Estimates, from a fitted model

Columns: ML-estimated formation enthalpy [eV/atom]; ML-estimated thermal conductivity κ [W/(m K)]; ML-estimated Debye θ [kelvins]; ML-estimated shear modulus [gigapascals]
H₃CrPb₇N₃O₁₆ is -0.98 0.81 196 14
EuRbCl₄ is -2.43 1.30 166 9
Na2TiCl6 is -1.93 1.03 211 7.8
La₂CCl₂ is -1.74 2.19 231 19
TaBr₂ is -0.91 2.86 149 13
Ga₁.₉₁Cu₀.₀₉O₃ is -2.20 9.2 556 77
Re₃Zn₄Na₃Se₂S₁₄ is -0.70 1.28 227 16
CsO3 is -0.68 0.85 152 6.2